Estimates for ideal, clean interfaces

At the surrogate r2SCAN+rVV10 level, B-type pentoxide-type Nb₂O₅(110) covered by Nb(110) (remark: this method failed a lab check: a work of adhesion's change between two substrates) shows a work of separation of 2.6 J/m².

At the surrogate r2SCAN+rVV10 level, Cu₂CdGeSe₄(103) covered by ZrRu(100) (remark: this method failed a lab check: work of separation) shows a work of separation of 3.2 J/m².

At the surrogate r2SCAN+rVV10 level, Ir(100) covered by PtSn(101̄1) shows a work of separation of 3.7 J/m².

At the surrogate r2SCAN+rVV10 level, P63/mmc NiSb(0001) on P4/mmm MnPt(001) shows a work of separation of 3.6 J/m².